# Machine-learning estimates

ML-r2SCAN meta-GGA run on Al3ZnAs3Te [Pmn21, #31], (120) surface plane finished: surface energy = 0.58 J/m2
ML-r2SCAN meta-GGA run on Gd/AlN(10-10) metal-semiconductor junction finished: interface energy = 0.36 J/m²
ML-r2SCAN meta-GGA run on Ga9V3Am4O28 [I222, #23] finished: predicted band gap = 0.37 eV
ML-r²SCAN with HSE06 band edges run on UNa2F8 [No. 139], Sc-on-Na substitution, at the chemical potential limit most favorable to the defect (remark: further charges may be stable) finished: formation energy with Fermi level in mid gap = -0.28 eV
ML-r²SCAN+rVV10 with HSE06 band edges run on Ni(111)/ML MoSi2N4 junction (remark: this method failed a lab check) finished: electron barrier = 0.23 eV
ML-HSE06 hybrid DFT run on C7H5MgNO5 [P21/c, #14] finished: electronic permittivity = 2.75
an ML model of a learned potential run on a-Y0.52Si0.48O1.099N0.427 finished: density = 4.16 g/cm³
ML-r²SCAN+rVV10 with HSE06 band edges run on cubic BaSnO3(100) grown on β-Zr2N2S(0001) finished: valence offset (film less substrate) = -2.08 eV
ML-r²SCAN+rVV10 run on amorphous 58.7Ga2O3–41.3TiO2 (mol%) (remark: a learned potential made the glass) finished: density = 4.81 g/cm³
ML-r2SCAN meta-GGA run on Pd2InZn3 [P4/mmm] finished: shear modulus = 31.1 GPa
ML-r²SCAN+U run on Cr2AgNa2O8 [P-1, #2] finished: formation energy = -1.59 eV/atom
ML-r²SCAN+rVV10 run on bilayer of TaMo2Te2 (remark: this method failed a lab check) finished: work of separation = 0.378 J/m²
an ML model of a dielectric-dependent hybrid+SOC run on La0.5Bi0.5LuO3/NaTa0.5Sb0.5O3 grown on BaTiO3(001) (remark: this method failed a lab check) finished: electron barrier from the first layer into the second = -0.54 eV
ML-r²SCAN with HSE06's shift run on amorphous 52TeO2-48HfO2 (mol%) (remark: a learned potential made the glass; this method failed a lab check) finished: predicted Tauc gap = 3.85 eV
an ML model of the study of adsorption in HSE06+D4 (starting from r²SCAN's structures) run on MoCoGe [Pnma], (100) surface finished: adsorption energy of H by HSE06+D4 = -0.83 eV
ML-r²SCAN+rVV10 with HSE06 band edges run on ZrSiS/ML WSe2 junction (remark: this method failed a lab check) finished: electron barrier = 1.35 eV
ML-r²SCAN+rVV10 run on Y2KO2N [P-3m1, #164], (01-12) surface plane finished: ionization potential = 3.19 eV
ML-r2SCAN meta-GGA run on TbPdGa [Pnma] finished: plasma frequency = 3.81 eV
ML-r2SCAN meta-GGA run on ZrTi2O6 [Pnnm], temperature: 300 finished: mean lattice thermal conductivity with one isotope of each element at 300 K by the Boltzmann equation in r2SCAN = 3.4 W/(m K)
ML-r²SCAN+rVV10 run on amorphous 58.7Nb2O5–25.4ZrO2–15.9CaO (mol%) (remark: a learned potential made the glass) finished: formation energy = -3.02 eV/atom
ML-r²SCAN+rVV10 run on Re(0001) on Nb-ended NbB2(0001) (aluminium diboride structure) (remark: this method failed a lab check) finished: work of separation = 5.77 J/m²
ML-r²SCAN+rVV10 run on Ca2N/ML MoSe2 junction finished: unrelaxed work of separation = 1.55 J/m²
ML-r2SCAN meta-GGA run on NbSn3Te4 [R-3m, #166] finished: resistivity at 300 K = 146 μΩ cm
ML-r2SCAN meta-GGA run on amorphous Al41La32Cu14Zn13 oxide (remark: a learned potential made the glass) finished: static dielectric constant = 15.4
ML-r2SCAN meta-GGA run on Zn8Ni16Sb35Te5 [P-3m1] finished: shear modulus = 36.8 GPa
ML-r²SCAN with HSE06 band edges run on Pb3Li14K2O14 [Immm, #71], V(Pb) (remark: further charges may be stable) finished: transition level above valence band (+1/0) = 1.36 eV
ML-r2SCAN meta-GGA run on GaCr2V4 [R-3m, #166], Vac(V) (q = 0), V-rich conditions finished: formation energy = 1.97 eV
ML-r2SCAN meta-GGA run on GaFe4CoPd3 [Pmmm] finished: bulk modulus = 171 GPa
ML-r²SCAN+rVV10 run on SnBa2GeN [P21/m, #11] finished: predicted band gap = 0.00 eV
ML-r²SCAN+rVV10 run on BiNbHf [C2/m, #12] finished: bulk modulus = 76 GPa
ML-r2SCAN meta-GGA run on Ni2Fe3Sb4 [P63/mmc, #194] finished: shear modulus = 46.7 GPa
ML-r²SCAN+rVV10 run on CaLuF5 [C2/c], (010) surface finished: ionization potential = 8.81 eV